# ML estimates for materials that may not exist (not first-principles results)

Within ML-r²SCAN+rVV10, the (001) surface of Al4(Au2S6)3 (space group C2) is found to have a VBM depth below vacuum of 5.72 eV.
Li2 O4 Si1 Sr1 (space group No. 119) was studied in ML-HSE, where its estimated energy gap equals 6.65 eV.
Within ML-r²SCAN, K1 Na1 O5 Si2 (space group No. 14) is found to have a CBM effective mass of 0.49 mₑ.
Within ML-r²SCAN, Ag3 Al3 Rh2 Ti4 (space group No. 194) is found to have a formation enthalpy of -0.45 eV/atom.
A Ho dopant on a Bi site in Ba2 Bi1 In1 Se5 (space group No. 36) (defect formation energy minimized over growth conditions) was studied in ML-r²SCAN+rVV10 with HSE06 band edges (remark: further charges may be stable), where its midgap formation energy equals 0.10 eV.
K2BaGe2O6 (space group C2221) was studied in ML-r²SCAN, where its static k value equals 10.4.
Within ML-r²SCAN, In4Ga6Ni18Pd12Ru15 (space group P-6m2) is found to have a resistivity ρ at 300 K of 44.8 micro-ohm cm.
Within ML-r²SCAN+rVV10 with HSE06 band edges, Hf$_2$Ge(211) (I4/mcm) on a PbF$_2$(110) (Fm$\bar{3}$m) substrate (remark: this method failed a lab check) is found to have an electron Schottky barrier of 1.60 eV.
Within ML-r²SCAN, N2 Na1 Re1 (space group No. 194) is found to have a bulk modulus of 198 GPa.
amorphous Si80Mg20 oxynitride with 9% N was studied in ML-r²SCAN (remark: a learned potential made the glass), where its formation energy per atom equals -2.71 eV/atom.
Within ML-r²SCAN, the Au9 Cu5 Pd5 Si6 (100) surface (space group No. 12) is found to have a work function φ of 4.85 eV.
Within ML-r²SCAN, Ag2 Au2 Ge1 La3 Si3 (space group No. 156) is found to have an estimated energy gap of 0.00 eV.
A dilute Al solute in Re (space group No. 194) was studied in ML-r²SCAN, where its ΔH$_{sol}$ (elemental solute reference) equals -0.18 eV.
Cu6 Mn1 O32 Pb1 W8 (space group No. 5) was studied in ML-r²SCAN+U, where its shear modulus of elasticity equals 45.1 GPa.
Within ML-r²SCAN with HSE06 band edges, a N dopant on an O site in Ba2 O8 Si3 (space group No. 4) (remark: further charges may be stable) is found to have a (0/-) defect level above the top of the valence band of 2.20 eV.
Nb$_2$C(011) (Pnma) on a GaN(10$\bar{1}$0) (P6$_3$mc) substrate was studied in ML-r²SCAN+rVV10 with HSE06 band edges (remark: this method failed a lab check), where its electron Schottky barrier equals 0.89 eV.
the Ir1 Nb1 Te4 (010) surface (space group No. 31) was studied in ML-r²SCAN, where its work function φ equals 4.75 eV.
Within ML-GGA-PBEsol, Ba5 Hg2 (space group No. 15) is found to have a bulk modulus of 14.8 GPa.
I4/mmm SnF4(001) on P4/mbm KAlF4(001) was studied in ML-r²SCAN+rVV10 with HSE06 band edges, where its valence band offset (film relative to the substrate) equals -3.89 eV.
Within ML-r²SCAN+rVV10 with HSE06 band edges, a Sb dopant on a Ge site in Ba1 Ge1 Se4 Si1 (space group No. 11) (remark: further charges may be stable) is found to have a (0/-) defect level above the top of the valence band of 1.83 eV.
Am2Sc3Se6 (space group Pmmn) was studied in ML-r²SCAN, where its resistivity ρ at 300 K equals 107 micro-ohm cm.
Within ML-r²SCAN, B6 Gd1 Mg1 Ru1 (space group No. 10) is found to have a formation enthalpy of -0.50 eV/atom.
A dilute Ca solute in bcc Ta was studied in ML-r²SCAN, where its ΔH$_{sol}$ (elemental solute reference) equals 3.01 eV.
A La dopant on a Hg site in Hg3 S4 Zn1 (space group No. 215) (defect formation energy minimized over growth conditions) was studied in ML-r²SCAN+rVV10 with HSE06 band edges (remark: further charges may be stable), where its midgap formation energy equals 0.84 eV.